At the ML-HSE06 level, orthorhombic DySCl (Pmmn) shows an electronic permittivity of 4.02. At the ML-r²SCAN and r²SCAN+rVV10 level, monoclinic Ag2Cd3SiSe6 (Cc) shows an electronic permittivity of 7.00. At the ML-r²SCAN level, rhombohedral CdScSbTe (R3m) shows an electronic permittivity by r2SCAN of 12.1. At the ML-HSE06 level, triclinic Tl2NiAsF6 (P-1) shows an electronic permittivity of 3.56. At the ML-r²SCAN level, triclinic C10H16BrN3 (P-1) shows an electronic permittivity by r2SCAN of 2.80. According to ML-HSE06, cubic Pr2CoAlO6 (Fd-3m) has an electronic permittivity of 4.74. At the ML-r²SCAN and r²SCAN+rVV10 level, orthorhombic BaSrSnSbP (Cmc2_1) shows an electronic permittivity of 10.6. At the ML-r²SCAN level, orthorhombic calcium silicon nitride (Cmce) shows an electronic permittivity of 4.57. At the ML-HSE06 level, LiAgZrO3 (R3c) shows an electronic permittivity of 4.44. At the ML-PBE0 level, orthorhombic TmAlO3 (Pnma) shows an electronic permittivity of 3.64. According to ML-r²SCAN, trigonal HfZnAsN (P-3) has an electronic permittivity by r2SCAN of 11.9. According to ML-r²SCAN, melilite-type Ba2ZnGe2O7 has an electronic permittivity of 3.14. According to ML-r²SCAN+rVV10 and PBEsol+U, LaNdMnTe2S2 (I4/m) has an electronic permittivity of 9.3. According to ML-r²SCANh, NiZnWO4F2 (P2/c) has an electronic permittivity of 3.85. At the ML-HSE06, on the structure from r²SCAN+U level, orthorhombic AlGe2O5 (Cmc2_1) shows an electronic permittivity of 3.06. According to ML-r²SCAN, triclinic Sb3P5O12 (P1) has an electronic permittivity of 3.51.